{"formula": "Cu₈Sn₃", "sg": "C2/m, no. 12", "xc": "ML-DFT (r2SCAN)", "formation energy [eV per atom]": 0.06}